Estimates, from a fitted model

Columns: ML-estimated Debye temperature [kelvins]; ML-estimated thermal conductivity [W m⁻¹ K⁻¹]; ML-estimated highest phonon frequency [meV]; ML-estimated modulus of compression [gigapascals]; ML-estimated ΔH_f [eV/at.]
LaTe9As7 is 200 0.84 24 39.2 -0.28
NSi2 (R-3m) is 660 47.4 96 93 -0.44
Mo4Ga19.14S1.86 is 290 2.19 43 88 -0.24
Pm0.9Sn0.1 is 160 3.50 17 39.4 -0.30
Sr3Ru2RhO9 is 380 2.19 88 154 -2.06
Ga2SeO6 is 530 9.9 110 148 -1.57
La3Pd4 (R-3) is 170 6.0 21 78 -0.89
YV2 is 230 9.3 34 88 0.04